Surrogate-model predictions for real and hypothetical materials.

PtMnZn<sub>2</sub>Ge (P4/mmm, no. 123)
functional: ML-DFT (r2SCAN)
predicted E<sub>g</sub>: 0.00 eV

ML GeS in contact with Cu(100)
functional: ML-r2SCAN+rVV10 with HSE06 band edges
remark: this method failed a lab check
Schottky barrier Φ<sub>n</sub>: 0.87 eV

(011)-oriented ScPO<sub>4</sub> surface (C222<sub>1</sub>, no. 20)
functional: ML-DFT (r2SCAN)
γ<sub>surf</sub>: 0.65 J/m^2

Mn<sub>3</sub>Cu<sub>3</sub>Mo<sub>2</sub>O<sub>10</sub> (C2/m, no. 12)
functional: ML-DFT (r2SCAN)
incompressibility: 129 GPa